Surrogate-model predictions

Calculations on HoS(100) on top of NaCl(100) with ML-r2SCAN+rVV10 (remark: this method failed a lab check: work of separation) yield a work of separation per unit area of 0.87 J m⁻².